Estimated by a model fitted to DFT

ML-r2SCAN+rVV10 gives a LaSn3(110)/TaSe3(001) junction a work per unit area to separate the interface into two free surfaces of 1.1 J m-2. ML-r2SCAN+rVV10 gives a TaIr3(100)/HfW2(111) junction a work per unit area to separate the interface into two free surfaces of 6.5 J m-2. ML-r2SCAN+rVV10 predicts that a Na(111)/PrMg2(111) junction has a work per unit area to separate the interface into two free surfaces of 0.9 J m-2. ML-r2SCAN+rVV10 predicts that a Pd5B2(100)/SnS(100) junction (remark: this method failed a lab check: work of separation) has a work per unit area to separate the interface into two free surfaces of 1.6 J m-2. ML-r2SCAN+rVV10 predicts that F-43m BAs(110) on Pna21 MgSiN2(100) has a work per unit area to separate the interface into two free surfaces of 2.1 J m-2. ML-r2SCAN+rVV10 gives RuAl(110) deposited on Ta2C(01−11) (remark: this method has passed no lab check, and failed one on pairs that react) a reversible work per unit area to separate the interface into two free surfaces of 4.3 J m-2. ML-r2SCAN+rVV10 predicts that a Ni3B(010)/Cu(100) junction has a work per unit area to separate the interface into two free surfaces of 4.2 J m-2. ML-r2SCAN+rVV10 predicts that a BaSrTi2O6(100) [perovskite (110)]/Ge(110) junction has a work per unit area to separate the interface into two free surfaces of 1.3 J m-2. ML-r2SCAN+rVV10 gives Ir(001) deposited on WSi2(110) (remark: this method has passed no lab check, and failed one on pairs that react) a reversible work per unit area to separate the interface into two free surfaces of 5.4 J m-2. ML-r2SCAN+rVV10 gives a MoSi2(001)/SrAgP(0001) junction (remark: this method failed a lab check: work of separation) a work per unit area to separate the interface into two free surfaces of 1.6 J m-2. ML-r2SCAN+rVV10 gives a cubic La(111)/Mo5Si3(110) junction a work per unit area to separate the interface into two free surfaces of 3.1 J m-2. ML-r2SCAN+rVV10 predicts that a PrHg(110)/Co2FeAl(111) junction has a work per unit area to separate the interface into two free surfaces of 3.1 J m-2. ML-r2SCAN+rVV10 predicts that an Al(100)/Pd5B2(100) junction has a work per unit area to separate the interface into two free surfaces of 3.6 J m-2. ML-r2SCAN+rVV10 gives a MgBr2(0001)/RbSmSe2(10-14) junction a work per unit area to separate the interface into two free surfaces of 0.2 J m-2. ML-r2SCAN+rVV10 predicts that a LaRu2(100)/Bi2TeO6(010) junction (remark: this method failed a lab check: work of separation) has a work per unit area to separate the interface into two free surfaces of 3 J m-2. ML-r2SCAN+rVV10 predicts that an Ag3PS4(100)/BaH2(001) junction has a work per unit area to separate the interface into two free surfaces of 1.1 J m-2. ML-r2SCAN+rVV10 gives a NdGaO3(001)/BiTaO4(110) junction a work per unit area to separate the interface into two free surfaces of 2 J m-2. ML-r2SCAN+rVV10 predicts that a Ti2InN(0001)/Mo(111) junction has a work per unit area to separate the interface into two free surfaces of 4.5 J m-2. ML-r2SCAN+rVV10 predicts that P63/mmc Ru(10-10) on Fm-3m GeTe(100) (remark: this method failed a lab check: work of separation) has a work per unit area to separate the interface into two free surfaces of 3 J m-2. ML-r2SCAN+rVV10 gives a Pd7Se2(10-1)/Ba3SiO5(001) junction (remark: this method failed a lab check: work of separation) a work per unit area to separate the interface into two free surfaces of 1 J m-2. ML-r2SCAN+rVV10 predicts that a NbTe4(110)/Ca4Sb2O(001) junction (remark: this method failed a lab check: work of separation) has a work per unit area to separate the interface into two free surfaces of 0.4 J m-2. ML-r2SCAN+rVV10 gives Al(111) on Pd2Si(10−11) (Fe2P structure) (remark: this method has passed no lab check, and failed one on pairs that react) a reversible work per unit area to separate the interface into two free surfaces of 2.7 J m-2. ML-r2SCAN+rVV10 gives P63/mmc Na3As(0001) on Immm RbO(001) a work per unit area to separate the interface into two free surfaces of 0.2 J m-2. ML-r2SCAN+rVV10 gives a LaInO3(100)/Li2Se(110) junction a work per unit area to separate the interface into two free surfaces of 1.3 J m-2.